- amorphous In27Ge35Te18Se20: ML-r2SCAN+rVV10 (remark: a learned potential made the glass) Young's modulus 39 GPa
- GaAs0.875P0.125/AlAs0.5625P0.4375, (001) orientation, at the in-plane lattice constant of GaAs: ML-HSE06 with spin–orbit coupling (remark: this method failed a lab check) valence band offset ΔEv (positive if lower in AlAs0.5625P0.4375) 0.7 eV
- amorphous 68.4SiO2·23Al2O3·8.6Ta2O5: ML-r2SCAN (remark: a learned potential made the glass) formation energy E_f -3.0 eV per atom
- orthorhombic Na2ZnF5 (space group Cmcm, orthorhombic): ML-r2SCAN predicted energy gap 0.0 eV
- amorphous 76ZrO2·24TiO2: ML-r2SCAN (remark: a learned potential made the glass) static dielectric constant ε0 25
- film of RuAl (110) on Ta-terminated ε-Fe2N-structured Ta2N (0001): ML-r2SCAN+rVV10 (remark: this method failed a lab check) interfacial cleavage energy 5.5 J/m^2
- IrRu on amorphous HfO2: ML-r2SCAN (remark: a learned potential made the glass) work of adhesion Wad for rigid separation 2.1 J/m^2
- monoclinic Cu9SeS2F6 (001) surface (space group P21/c, monoclinic): ML-r2SCAN workfunction 5.7 eV
- Dy8Te5Mo15O52 (space group P-1): ML-HSE06 high-frequency dielectric constant 4.2
- cubic platinum diarsenide (PtAs2) (space group Pa-3, cubic), point defect O_As: ML-HSE06 (remark: further charges may be stable) trap level Et − Ev (0/−) 0.5 eV
- amorphous Ni78Mg22 oxynitride with 14% N: ML-r2SCAN with HSE06's shift (remark: a learned potential made the glass; this method failed a lab check) predicted optical band gap (Tauc) 3.5 eV
- tetragonal Cu2AlBO4 (301) surface (space group I-4, tetragonal), from the bulk band edges: ML-r2SCAN ionization energy 4.8 eV
- orthorhombic HoCoGe3 (100) surface (space group Cmmm, orthorhombic): ML-r2SCAN NH2 adsorption energy using the regularized-restored SCAN (r²SCAN) functional -1.0 eV
- film of Cmcm LaRh (010) on I-42d MgGeAs2 (110), lattice match 2: ML-r2SCAN+rVV10 with HSE06 band edges (remark: this method failed a lab check) ΦBn 0.7 eV
- amorphous Si0.89Ta0.07La0.04O1.159N0.571: ML-r2SCAN (remark: a learned potential made the glass) formation energy E_f -2.2 eV per atom
- In0.875Al0.125As/Al0.9375Ga0.0625As0.3125Sb0.6875, (001) orientation, at the in-plane lattice constant of InAs: ML-HSE06 with spin–orbit coupling (remark: this method failed a lab check) valence band offset ΔEv (positive if lower in Al0.9375Ga0.0625As0.3125Sb0.6875) -0.2 eV